{"formula": "amorphous boron magnesium oxide (Mg/(B+Mg) = 0.45)", "xc": "ML-r2SCAN+rVV10", "remark": "a learned potential made the glass", "average bond distance [Å]": 1.760}